A fitted model's guesses for possibly hypothetical materials (not calculations):

We ran ML-r²SCAN on CrRhNi6 [P4/mmm, no. 123] and found that its bulk modulus K is 203 GPa.

We ran ML-r2SCAN with HSE06 band edges on YB2 on a β-Ga2O3 (-201) substrate (remark: this method failed a lab check) and found that its Ec − EF at the interface is -0.3 eV.

When the Zr2RePdAu(0001) surface [P3, no. 143] is calculated with ML-r²SCAN, the E_surf is 1.6 J/m².

We ran ML-r²SCAN on Y4O5 [C2] (at 300 K) and found that its lattice thermal conductivity κl in the absence of isotopic disorder is 10 W/m-K.

When the interface of SrTi0.5Sn0.5O3 with YIn0.5Ga0.5O3 on KTaO3(001) is calculated with an ML model of a dielectric-dependent hybrid + spin-orbit coupling (remark: this method failed a lab check), the valence band offset ΔEv (positive if lower in YGa0.5In0.5O3) is -0.2 eV.

We ran ML-r2SCAN+rVV10 with HSE06 band edges on CaTa4O11 (10-12) on AlGa3N4 (010) [wurtzite (11-20)] and found that its valence band offset ΔEv (positive if lower in AlGa3N4) is -1.4 eV.

We ran ML-r2SCAN+rVV10 on the Os (0001)/GeSe monolayer contact and found that its rigid work of separation is 2.5 J/m².

When the TaPtTe5 bilayer is calculated with ML-r2SCAN+rVV10 (remark: this method failed a lab check), the separation energy per unit area is 0.35 J/m².